Estimates, from a fitted model

# ML-estimated highest Raman-active frequency [cm⁻¹]; ML-estimated thermal conductivity [W/(cm K)]; ML-estimated volume per atom [Å³]; ML-estimated shear modulus [GPa]
Ge2 H3 O13 Ta3 | 1937 0.0238 11.9 50
Mg$_{0.02}$Hg$_{0.98}$Se | 177 0.0119 28 14.5
Al3 Bi1 O6 | 944 0.0408 11.8 63
C1 F1 N2 Y1 | 2122 0.0352 12.1 44.7
Lu1 O14 P1 V4 | 1169 0.0239 14.2 29.6
RbI$_{0.43}$Cl$_{0.57}$ | 119 0.0164 42 6.2
Mg$_{0.9}$Cr$_{0.1}$FeP$_{2}$O$_{7}$ | 1212 0.0332 11.2 52
ZrFeAs | 306 0.059 15.5 81
Ca2 Cl1 Na1 O6 | 980 0.0180 12.8 30.6
Sb1 Se3 Tl3 | 204 0.00318 30 6.4
Zn$_{0.15}$Hg$_{0.85}$Te | 173 0.0089 33 15.3
H6 O7 P1 Rb3 | 2906 0.0071 13.1 11.3
Cs2 In2 S5 | 391 0.0085 31 10.9
B2 Cu5 Ni5 | 611 0.54 10.3 72
C3 Na1 | 2337 0.142 14.3 20.9
Mg$_{2}$As$_{0.9}$P$_{1.1}$O$_{7}$ | 1212 0.0415 11.2 60
Cu1 Gd1 O3 | 590 0.060 11.3 70
B4 Co3 Eu1 O12 | 1319 0.067 9.5 71
O3 Pt1 Ti1 | 693 0.089 10.9 74
Ge3 O9 Rb3 Yb1 | 867 0.0264 16.5 30.8
O3 Pr1 Sm1 | 562 0.0201 15.4 63
K1 N10 | 2182 0.0216 14.5 8.3
cubic Ba$_{2}$SrWO$_{5.7}$S$_{0.3}$ (space group Fm-3m) | 854 0.0150 16.2 41.4
Bi1 Cu1 Se6 Te2 | 233 0.0065 27 13.6
Mn1 O6 Sm2 Zn1 | 649 0.0221 11.4 69
monoclinic H2 Ni1 S5 Se1 (space group C2/c) | 1591 0.0256 18.5 11.0
C2 Ni1 Zn1 | 1258 0.190 10.5 65
Co1 O10 S4 | 1239 0.0272 14.3 15.9
Te$_{0.4}$S$_{0.6}$ | 354 0.0160 27 11.4
K2LiSc0.97Cr0.03F6 | 533 0.0245 13.7 29.7
As4 Ca2 F27 Y1 | 765 0.0150 14.6 11.0
Ga1 Mg2 N4 Sb1 | 753 0.166 12.8 74